README: all listed values are machine-learned estimates of what the stated method would give and should not be cited as calculations or measurements. Some random noise has been added.

In ML-predicted HSE06, the association energy (neutral defects, energy cost of separating the pair) associated with interstitial Cl next to interstitial Ta in alpha-SnO (P4/nmm) is about 0.6 eV.
With ML-predicted r2SCAN, the relaxed separation energy per unit area for a layer of Au (001) on a substrate of rutile-type IrO₂ (110) with F impurities at 8.8e14 cm⁻² sandwiched between them (remark: not checked against measurements) is 1.6 J m-2.
The short answer is that the ML-predicted HSE06 binding energy Eb for neutral pair from neutral constituents (isolated defects minus complex) for Cd on Si's site next to H on Ge's site in zinc-blende SiGe (F-43m, an ordered alloy) is 1.8 eV.
The table lists the ML-predicted r2SCAN interface segregation energy (referenced to the dopant inside the semiconductor, negative if the best interface site attracts it) for one S atom in an interstitial position at an interface site in the AuSn/Si (100) stack (remark: an idealized interface) as -3.9 eV.
The relaxed work of separation (cost per unit area of detaching the film, with the impurity on the more favourable face) that ML-predicted r²SCAN+rVV10 assigns to Zr-ended aluminium diboride-type ZrB₂ (0001) covered first with 1.33 ML of Zr and then with Ba (110) (remark: this method has passed no lab check, and failed one on pairs that react) is 1.5 J m-2.
Estimated segregation energy for the ZrGe/Si (111) interface with an extra Pt atom between lattice sites (remark: an idealized interface) (ML-predicted r2SCAN): -1.8 eV.
The ML-predicted HSE06 association energy (neutral defects, > 0 is attractive) for interstitial platinum next to a substitutional hydrogen impurity in α-Ge is about 3.2 eV.
If ML-predicted HSE06 is used for a Pt interstitial neighboring a vanadium interstitial in zinc blende boron nitride, the resulting binding energy (positive if they attract) (between neutral defects) is about 3.2 eV.
The ML-predicted HSE06 data give the full dissociation energy (cost of separating the cluster into a vacancy and individual dopants, all neutral) for a vacancy whose nearest neighbours include one Se and one N in α-Ge as 3.6 eV.
[ML-predicted HSE06] The pairing energy (energy released on pairing) for neutral defects for interstitial Al next to interstitial Mo in 2H-WS2 (P63/mmc) is 1.79 eV.
With ML-predicted r2SCAN, the work of separation for the Sr (001)/rock salt-type ZrC (001) interface after the addition of 2.50 ML of O (remark: not checked against measurements) is about 1.2 J m-2.
For the relaxed work of separation (cost per unit area of detaching the film, with the impurity on the more favourable face) for the Cu (111)/Al-ended 211 MAX-type Nb₂AlC (0001) interface with H at 12.0 atoms per nm² (remark: this method has passed no lab check, and failed one on pairs that react), the ML-predicted r²SCAN+rVV10 value is 1.8 J m-2.
